# Properties predicted by machine learning for possibly hypothetical materials

## amorphous Hf79Nb21 oxynitride with 23% N
ML-r2SCAN+rVV10 results
remark: a learned potential made the glass
Young's modulus: 152 GPa